Machine-learning estimates, not calculations

DyH₂(111)/TiAl(101) interface / estimated r²SCAN+rVV10 / work of separation: 2 J/m²
Ta₂AlC(0001)/Ir(100) interface / estimated r²SCAN+rVV10 / work of separation: 7.4 J/m²
Sc₃InN(110)/Ag(100) interface / estimated r²SCAN+rVV10 / work of separation: 2 J/m²
Pd₅B₂(100)/Bi₂Al₄O₉(010) interface / estimated r²SCAN+rVV10 (remark: this method failed a lab check: work of separation) / work of separation: 0.8 J/m²